Crystal; Symmetry; Theory; Result
C15H11ClN4; P-1; ML-r2SCAN+rVV10; hole density of states mass 7.6 m_e
AgAsCa2Se4; P2/m, monoclinic; ML-r2SCAN+rVV10 shifted to the HSE06 gap; estimated onset above band gap 0.500 eV
I7Nb3Te; P63mc, hexagonal; ML-r2SCAN+rVV10 shifted to the HSE06 gap; onset of direct absorption at 1 per μm 1.32 eV
Ba3Ca18Sr10Zn6; P31m, trigonal; ML-DFT (r2SCAN); absorption of a small sphere in water (700 to 1350 nm) 6.27 μm²/μm³